# ML estimates for real and hypothetical materials (not simulated directly)

Na2ZnPtO4(010) surface (space group P2/c, monoclinic) was studied in ML-r2SCAN, where its ionization potential (IP) equals 3.99 eV.
Within ML-HSE06, Na3MgRu2O6 (space group P-1, triclinic) is found to have an electronic part of the relative permittivity (εel) of 5.77.
Within ML-r2SCAN, BaSrPdAu (space group Amm2, orthorhombic) is found to have a plasma energy of 3.66 eV.
SiO2 (101) [P43212] with a NiS (11-20) overlayer, coincidence cell 2 was studied in ML-r2SCAN+rVV10 (remark: this method failed a lab check), where its work of separation per unit area equals 1.39 J m-2.
SmCdGa (space group P-62m, hexagonal) was studied in ML-r2SCAN, where its shear modulus equals 49 GPa.
the WSi2N4 monolayer/ZrSiTe interface was studied in ML-r2SCAN+rVV10, where its rigid work of separation equals 0.29 J m-2.
a Pt (111)/BaSe (100) Schottky contact was studied in ML-r2SCAN+rVV10 with HSE06 band edges (remark: this method failed a lab check), where its electron barrier height equals 0.97 eV.
Within ML-r2SCAN, CdZnS2 (space group Pmn21, orthorhombic) (300 K) is found to have a lattice contribution to thermal conductivity in the isotopically pure limit of 9.9 W/mK.